# Properties predicted by machine learning for materials that may not exist (not simulated directly)

| compound | method | remark | work of separation [J/m²] |
|---|---|---|---|
| SnF4 (001) grown on Y3Ge5 (011) | ML-r2SCAN+rVV10 | this method failed a lab check | 1.98 |
| cubic CdS (110) grown on RbLaO2 (0001), lattice match 3 | ML-r2SCAN+rVV10 | this method failed a lab check | 0.26 |
| NdGaO3 (100) grown on TiO2 (100) (P4_2/mnm) | ML-r2SCAN+rVV10 | this method failed a lab check | 1.86 |
| Im-3m Na(110) on Pnna BiTaO4(010) | ML-r2SCAN+rVV10 | this method failed a lab check | 1.35 |
| Fm-3m LaTe(100) on P42/m La2Pd2O5(100) | ML-r2SCAN+rVV10 | this method failed a lab check | 1.97 |
| BaO (100) grown on CoGe2 (110) | ML-r2SCAN+rVV10 | this method failed a lab check | 1.14 |
| Hf (10-10) grown on Pt2Si (112) | ML-r2SCAN+rVV10 | this method failed a lab check | 4.48 |
| Nb2B3 (010) grown on Si (100) | ML-r2SCAN+rVV10 | this method failed a lab check | 3.58 |
| MgO (100) grown on PdCoO2 (01-12) | ML-r2SCAN+rVV10 | this method failed a lab check | 1.50 |
| Pm-3m TiRu(111) on P63/mmc Ru(0001) | ML-r2SCAN+rVV10 | this method failed a lab check | 4.88 |
| rhombohedral MoS2 (0001) grown on ZnSe (110) | ML-r2SCAN+rVV10 | this method failed a lab check | 0.23 |
| HfMo2 (111) grown on CaSnF6 (01-12) | ML-r2SCAN+rVV10 | this method failed a lab check | 3.17 |
| HfTe2 (0001) grown on Cu (111), lattice match 2 | ML-r2SCAN+rVV10 | this method failed a lab check | 1.02 |
| Ba3Nb2O8 (01-12) grown on InNbO4 (11-1) | ML-r2SCAN+rVV10 | this method failed a lab check | 1.24 |
| TiAl3 (001) grown on PdSe (110) | ML-r2SCAN+rVV10 | this method failed a lab check | 2.72 |
| P63/mmc Cd(0001) on Pm-3m Ca3BiN(100), fit 2 | ML-r2SCAN+rVV10 | this method failed a lab check | 0.99 |
| I-42d ZnGeP2(100) on I41/amd SrCu2O2(100) | ML-r2SCAN+rVV10 | this method failed a lab check | 1.17 |
| V3Sn (100) grown on MgGeP2 (001) | ML-r2SCAN+rVV10 | this method failed a lab check | 3.13 |
| Fm-3m NbC(100) on Fm-3m CaS(100) | ML-r2SCAN+rVV10 | this method failed a lab check | 0.68 |
| MnPt (110) grown on Si (100) | ML-r2SCAN+rVV10 | this method failed a lab check | 3.22 |
| In (101) grown on Bi2In4S9 (001) | ML-r2SCAN+rVV10 | this method failed a lab check | 0.66 |
| YGe (001) grown on PbS (110) | ML-r2SCAN+rVV10 | this method failed a lab check | 1.21 |
| F-43m InAs(110) on Im-3 IrSb3(110) | ML-r2SCAN+rVV10 | this method failed a lab check | 1.35 |
| Ta (110) grown on Ba2SnO4 (001) | ML-r2SCAN+rVV10 | this method failed a lab check | 1.20 |
| TaSb2 (20-1) grown on InP (110) | ML-r2SCAN+rVV10 | this method failed a lab check | 0.81 |
| WSe2 (0001) grown on BaO2 (110) | ML-r2SCAN+rVV10 | this method failed a lab check | 0.39 |
| Y5Si3 (10-10) grown on GaP (100) | ML-r2SCAN+rVV10 | this method failed a lab check | 2.62 |
| Ba2MgWO6 (111) grown on La2Zr2O7 (110) | ML-r2SCAN+rVV10 | this method failed a lab check | 1.47 |
| MgI2 (0001) grown on PbSe (100) | ML-r2SCAN+rVV10 | this method failed a lab check | 0.25 |
| Pa-3 PdAs2(110) on P63/mmc TiSe(10-10) | ML-r2SCAN+rVV10 | this method failed a lab check | 1.30 |
| Au (100) grown on KMgF3 (100) | ML-r2SCAN+rVV10 | this method failed a lab check | 0.54 |
| LaRh (001) grown on rhombohedral Al2O3 (01-12) | ML-r2SCAN+rVV10 | this method failed a lab check | 1.51 |